Estimates, from a fitted model

Columns: ML-estimated Debye temperature [kelvin]; ML-estimated formation enthalpy [eV/atom]
Sr₀.₈₈Y₀.₁₂ is 140, 0.00
V₃CrS₆ is 410, -1.10
CoBi₂Pd is 180, -0.11
La₄.₇₅In₀.₂₅Sb₃ is 200, -1.15
BaSi₃Se is 320, -0.75
Os₀.₉₅Ru₀.₀₅ is 470, -0.02
TbFe₀.₆Ir₀.₄P is 330, -1.15
TaGe₂Ir₂ (No. 9) is 220, -0.41
LaPt0.71Si1.29 is 280, -1.10
NiB2 is 740, -0.15
CaCu2SnSe2S2 (P3221) is 230, -0.83
HfN₀.₈₈₃₆O₀.₀₅₆₄ is 420, -1.95
HoIr₃B₂ is 390, -0.66
V2.11Si1.89Ta2 is 440, -0.59
BaTl₂GeSe₄ is 150, -0.89
Ti₂N₃ is 770, -1.44
CeRhIn4.1Sn0.9 is 220, -0.55
Ca₃K₂As₄ is 250, -0.95
Zr₂TbPd₄As₄ is 270, -0.97
ZrIn is 310, -0.44
CeFeTaI₀.₉₅F₀.₀₅ (No. 129) is 180, -0.62
TiSr₃Si₆Pd₆ is 300, -0.77
Au0.2Ru0.8 is 410, 0.13
NdCoSi₃ is 460, -0.66
CaCr₂Sn₂ is 250, -0.25
SbGa₃O₃ is 320, -1.60
Ce₂Sn₁₅Ir₃ is 210, -0.45
Mo₃.₅₁Re₁.₄₉Si₃ is 400, -0.38
Nd3PbN is 230, -1.06
Dy(Mn₂Ge)₂ is 360, -0.40
LaAsPt₄Si₂ is 250, -0.87
Mn0.99Cu1.02As0.891Al0.099 (P4/nmm) is 280, -0.23